Approximate values from a learned model for real and hypothetical materials:

Crystal, Symmetry, Case, Functional, Remark, Result
amorphous Ga20Sb25Si8Se32S15, -, -, an ML model of a learned potential, -, mass density ρ_m 4.6 g/cm^3
Li3TeS3F, R3m, -, ML-r2SCAN+rVV10, -, effective hole mass 1.3 m₀
Pd3S, Pm-3m, (111) surface, ML-RPBE, -, RPBE ΔE_ads(*N) 1.0 eV
Ir2HfGe, Cmcm, (001) surface, ML-r²SCAN, -, E_vac − E_F 4.5 eV
TiSe2/single-layer antimonene, -, -, ML-r2SCAN+rVV10, -, unrelaxed separation energy per unit area 0.3 J/m²
ordered Sr0.375Ca0.625Te, R-3m, -, ML-r2SCAN+rVV10, -, compression modulus 40 GPa
MgTl2Ge2P6, P1, -, ML-GW (G0W0@r2SCAN), -, predicted electronic band gap 1.2 eV
TiGe2 on a GaN (000-1) substrate, -, -, ML-r2SCAN with HSE06 band edges, this method failed a lab check, Schottky barrier to the conduction band 0.8 eV
LaNi2 (111)/Ta2N (11-2-1) interface, -, -, ML-r2SCAN+rVV10, this method failed a lab check, interface separation energy 3.0 J/m²
"Fm-3m LiF(100) on R3m InSe(0001), fit 2", -, -, ML-r2SCAN+rVV10 with HSE06 band edges, -, valence band lineup (LiF measured from InSe) -3.8 eV
amorphous zirconium germanium oxide (Zr0.82Ge0.18O2), -, -, ML-r²SCAN, a learned potential made the glass, DC dielectric constant 20
Ba12NdNi10GeC15, C2/m, -, ML-r²SCAN, -, average linear thermal expansion coefficient at 300 K 10 ×10⁻⁶ K⁻¹
Sr4As2Te, Pnma, "neutral Te vacancy, Te-rich", ML-r2SCAN+rVV10, -, defect formation enthalpy ΔH_f 4.6 eV
Sr2AgPuO6, C2/m, -, ML-r2SCAN+U and HSE06, -, ε_s 16
AlInN2 (100) [wurtzite (11-20)]/LaCuO2 (01-12) interface, -, -, ML-r2SCAN+rVV10, this method failed a lab check, interface separation energy 1.7 J/m²
LiSc5Ga4Ge3CF2, P-4m2, -, ML-r²SCAN, -, Drude plasma frequency 2.7 eV